Estimated by a model fitted to DFT

* LaPd₃(100) (Pm-3m)/Mo₂B(001) (I4/mcm) junction: estimated r²SCAN+rVV10 ideal work of separation (W_sep) 4.08 J m-2
* Sb₂Te(0001) (P-3m1)/YCu₅(0001) (P6/mmm) junction: estimated r²SCAN+rVV10 ideal work of separation (W_sep) 1.48 J m-2
* YH₂(111) (Fm-3m)/OsAl₂(101) (I4/mmm) junction: estimated r²SCAN+rVV10 (remark: this method failed a lab check: work of separation) ideal work of separation (W_sep) 1.93 J m-2
* HfMo₂(100) (Fd-3m)/Nb(100) (Im-3m) junction: estimated r²SCAN+rVV10 ideal work of separation (W_sep) 4.88 J m-2